Crystal	Functional	Remark	W$_{sep}$ [J m⁻²]
bilayer Mn2VSe4	ML-r2SCAN+rVV10	this method failed a lab check	0.413